Machine-learning estimates, not calculations

compound & case & theory & remark & result \\
\hline
3C-SiC & complex of S in place of one C atom and Se on the Si site & surrogate HSE06 & shallow levels aren't counted & transition level above valence band (+4/+3) 0.51 eV \\
α-Al2O3 & complex of germanium substituting for aluminum and a Ta_Al substitution & ML-HSE06 & shallow levels aren't counted & energy of the +2/+1 transition above the valence band top 4.28 eV \\